Formula; Space group; Theory; Remark; Result
Ca2NiMo2P10Pt6; Cm; ML-r2SCAN+rVV10; -; predicted band-gap energy 0.00 eV
CoSn2(101) [I4/mcm]/InGaP2(001) [P-4m2] [zincblende (100)] Schottky contact, fit 4; -; ML-r2SCAN+rVV10 with HSE06 band edges; this method failed a lab check; n-type SBH 1.07 eV